Estimated by a model fitted to DFT

NiAl(110) deposited on CaCO3(10−14) by estimated r2SCAN+rVV10 (remark: this method failed a lab check: a work of adhesion's change between two substrates) -> separation work 0.6 J/m²
LaCuO3(10-14) on top of hexagonal YSi2(10-11) by estimated r2SCAN+rVV10 -> ideal work of separation (W_sep) 3.3 J/m²
CaAgAs(0001) on top of RbHoS2(0001) by estimated r2SCAN+rVV10 -> ideal work of separation (W_sep) 0.9 J/m²
I41/amd ZrSiO4(100) on P63mc CdBr2(0001) [4H polytype] by estimated r2SCAN+rVV10 -> ideal work of separation (W_sep) 0.2 J/m²
V3Ge(110) on top of AgCuS(010) by estimated r2SCAN+rVV10 (remark: this method failed a lab check: work of separation) -> ideal work of separation (W_sep) 3.7 J/m²
Fm-3m Pb(100) on C2/m TaAs2(10-1) by estimated r2SCAN+rVV10 -> ideal work of separation (W_sep) 0.9 J/m²
C2/m CuAl(001) on Pm-3m BaSnO3(100) by estimated r2SCAN+rVV10 (remark: this method failed a lab check: work of separation) -> ideal work of separation (W_sep) 2.6 J/m²
SrO(100) on top of WO3(001) by estimated r2SCAN+rVV10 -> ideal work of separation (W_sep) 0.5 J/m²